Surrogate-model predictions for real and hypothetical materials

Within ML-r2SCAN, Hf10Mg3Mn5Ag2 (space group R-3m) is found to have a bulk modulus B of 93 GPa.
Within ML-r2SCAN, Ca2ThRu2 (space group I4/mmm) is found to have a bulk modulus B of 48.8 GPa.
Within ML-r2SCAN, CaCu4Au (space group Cmmm, orthorhombic) is found to have a bulk modulus B of 109 GPa.
Within ML-r2SCAN, Zn4Fe2CoNi15Pd2 (space group Imm2, orthorhombic) is found to have a bulk modulus B of 193 GPa.
AlZnAgGa (space group F-43m, cubic) was studied in ML-r2SCAN, where its bulk modulus B equals 85 GPa.
BaPt2O4 (space group P-1, triclinic) was studied in ML-r2SCAN, where its bulk modulus B equals 103 GPa.
Within ML-r2SCAN, YIr2Ga5 (space group Immm, orthorhombic) is found to have a bulk modulus B of 112 GPa.
KPt2Se3 (space group P-4m2) was studied in ML-r2SCAN+rVV10, where its bulk modulus B equals 38.9 GPa.
Within ML-r2SCAN+U, Li3Lu2As3O12 (space group C2/m, monoclinic) is found to have a bulk modulus B of 89 GPa.
Within ML-r2SCAN, CaHfN2 (space group R-3m) is found to have a bulk modulus B of 182 GPa.
SrIn (space group Pm-3m, cubic) was studied in ML-r2SCAN, where its bulk modulus B equals 30.9 GPa.
Sn10Po4Te4SeS (space group Cm, monoclinic) was studied in ML-r2SCAN, where its bulk modulus B equals 31.9 GPa.